Machine-learning estimates, not calculations

{"compound": "film of Pm-3m NbIr3(110) on P4/mmm NbIr(101)", "method": "ML-predicted r2SCAN+rVV10", "work of separation [J/m²]": 5.06}
{"compound": "film of Pnma LaRhO3(100) on Pnma YScO3(100)", "method": "ML-predicted r2SCAN+rVV10", "work of separation [J/m²]": 3.35}
{"compound": "film of Cmcm ScSi(111) on I4/mmm MoSi2(001)", "method": "ML-predicted r2SCAN+rVV10", "work of separation [J/m²]": 2.61}
{"compound": "Im-3m Na(110) on Cmcm Gd3NbO7(111)", "method": "ML-predicted r2SCAN+rVV10", "remark": "this method failed a lab check: work of separation", "work of separation [J/m²]": 1.16}
{"compound": "film of I4_1/amd Sn(110) on Pm-3m Cu3Au(110)", "method": "ML-predicted r2SCAN+rVV10", "work of separation [J/m²]": 2.09}
{"compound": "film of Fm-3m RaF2(111) on Fm-3m NaI(100)", "method": "ML-predicted r2SCAN+rVV10", "work of separation [J/m²]": 0.53}
{"compound": "film of Li(110) on rock salt-structured KCl(110)", "method": "ML-predicted r2SCAN+rVV10", "remark": "this method failed a lab check: a work of adhesion's change between two substrates", "work of separation [J/m²]": 0.43}
{"compound": "film of P2_1/c Bi2O3(010) on P3_121 BaZnO2(10-10)", "method": "ML-predicted r2SCAN+rVV10", "work of separation [J/m²]": 0.82}
{"compound": "film of Pd(001) on rock salt-structured NaF(110)", "method": "ML-predicted r2SCAN+rVV10", "remark": "this method failed a lab check: a work of adhesion's change between two substrates", "work of separation [J/m²]": 0.7}
{"compound": "film of Im-3m Mo(110) on Fd-3m Ti2C(110)", "method": "ML-predicted r2SCAN+rVV10", "work of separation [J/m²]": 4.21}
{"compound": "Fm-3m LaMg3(110) on F-43m InP(110)", "method": "ML-predicted r2SCAN+rVV10", "remark": "this method failed a lab check: work of separation", "work of separation [J/m²]": 1.67}
{"compound": "film of R-3m Pt2Te3(0001) on P4_2/mnm Bi2MgO6(101)", "method": "ML-predicted r2SCAN+rVV10", "remark": "this method failed a lab check: work of separation", "work of separation [J/m²]": 1.02}
{"compound": "film of P-62m Pd2Si(10-10) on P-3m1 MgO2H2(0001)", "method": "ML-predicted r2SCAN+rVV10", "remark": "this method failed a lab check: work of separation", "work of separation [J/m²]": 0.49}
{"compound": "La(111) on HfO2(110) (polar orthorhombic hafnia structure)", "method": "ML-predicted r2SCAN+rVV10", "remark": "this method failed a lab check: a work of adhesion's change between two substrates", "work of separation [J/m²]": 1.83}
{"compound": "I4/m Nb5Se4(110) on P-3m1 PdTe2(0001)", "method": "ML-predicted r2SCAN+rVV10", "work of separation [J/m²]": 0.73}
{"compound": "film of I4/mmm Ba2ZrO4(001) on R-3m Ba2PCl(10-14)", "method": "ML-predicted r2SCAN+rVV10", "work of separation [J/m²]": 0.53}
{"compound": "film of P6_3/mmc Cd(0001) on P4_2/nmc HfO2(100)", "method": "ML-predicted r2SCAN+rVV10", "remark": "this method failed a lab check: work of separation", "work of separation [J/m²]": 0.66}
{"compound": "film of I4/mmm In(110) on P6_422 TaSi2(10-10)", "method": "ML-predicted r2SCAN+rVV10", "work of separation [J/m²]": 2.03}
{"compound": "film of Fm-3m CaO(100) on P2_1/c Ag2SiS3(001)", "method": "ML-predicted r2SCAN+rVV10", "work of separation [J/m²]": 0.68}
{"compound": "film of Pm-3m TbZn(110) on Fd-3m PrMg2(110)", "method": "ML-predicted r2SCAN+rVV10", "work of separation [J/m²]": 2.29}
{"compound": "film of Pnma SrNbO3(010) on R-3m RbTmO2(0001)", "method": "ML-predicted r2SCAN+rVV10", "remark": "this method failed a lab check: work of separation", "work of separation [J/m²]": 0.32}
{"compound": "film of P-4m2 CdZnTe2(100) [zincblende (110)] on Pm-3m TlCl(110)", "method": "ML-predicted r2SCAN+rVV10", "work of separation [J/m²]": 0.29}
{"compound": "film of I4/mmm NbGa3(101) on P3_121 Te(10-10)", "method": "ML-predicted r2SCAN+rVV10", "remark": "this method failed a lab check: work of separation", "work of separation [J/m²]": 1.59}
{"compound": "P-421c Pd4Se(110) on Pnma Ni2Si(101)", "method": "ML-predicted r2SCAN+rVV10", "work of separation [J/m²]": 3.72}
{"compound": "film of Li(110) on scheelite-structured BaWO4(001)", "method": "ML-predicted r2SCAN+rVV10", "remark": "this method failed a lab check: a work of adhesion's change between two substrates", "work of separation [J/m²]": 0.88}
{"compound": "film of P-4m2 InGaAs2(100) [zincblende (110)] on I-42d CuGaSe2(101)", "method": "ML-predicted r2SCAN+rVV10", "work of separation [J/m²]": 0.75}
{"compound": "film of P-3m1 MgBe2N2(10-11) on Cmc2_1 BaZnF4(010)", "method": "ML-predicted r2SCAN+rVV10", "work of separation [J/m²]": 0.83}
{"compound": "film of P-3m1 Rb2PtC2(10-10) on P4/nmm WO3(001)", "method": "ML-predicted r2SCAN+rVV10", "work of separation [J/m²]": 0.83}
{"compound": "film of I4_1md NbAs(101) on P6_3/mmc Re(10-10)", "method": "ML-predicted r2SCAN+rVV10", "work of separation [J/m²]": 4.07}
{"compound": "film of Fm-3m Pt(111) on I4/mmm Hf3Te2(001)", "method": "ML-predicted r2SCAN+rVV10", "work of separation [J/m²]": 1.35}
{"compound": "Pm-3m SrMg(111) on Fm-3m Pt(111)", "method": "ML-predicted r2SCAN+rVV10", "work of separation [J/m²]": 3.56}
{"compound": "film of P6_3/mmc Pt2B(0001) on Fd-3m C(110)", "method": "ML-predicted r2SCAN+rVV10", "remark": "this method failed a lab check: work of separation", "work of separation [J/m²]": 3.38}